Fr$_{5}$BiF$_{8}$ (space group P222); ML-DFT-r2SCAN; bulk modulus 23.0 GPa
TbNiIrAs2 (space group P4/nmm), (112) surface; an ML model of the study of adsorption in HSE06 (starting from r2SCAN's structures); adsorption energy of H by HSE06 -0.63 eV
(101) V$_{9}$Mo$_{2}$ surface (space group C2/m); ML-DFT-r2SCAN; work function 3.96 eV
SrPr2Ge3O10 (space group P21/m); ML-DFT-r2SCAN; mean electron mass 0.49 m_e